Estimates for ideal, clean interfaces

zirconium silicon sulfide (001) (P4/nmm) on an indium nitride (0001)B (P6$_{3}$mc) substrate by estimated r2SCAN+rVV10 (remark: this method failed a lab check: work of separation) -> work of separation 1.01 J m-2
aluminum(001) on an anti-rutile-type dititanium nitride (101) substrate by estimated r2SCAN+rVV10 (remark: this method has passed no lab check, and failed one on pairs that react) -> work of separation 2.93 J m-2